Estimated by a model fitted to DFT

orthorhombic TiSi(210)/cubic V3Sn(100) / ML-predicted r²SCAN+rVV10 / work per unit area to separate the interface into two free surfaces 3.66 J/m^2
bcc W(100)/rhombohedral Bi2Te3(0001) / ML-predicted r²SCAN+rVV10 (remark: this method failed a lab check: work of separation) / work per unit area to separate the interface into two free surfaces 2.16 J/m^2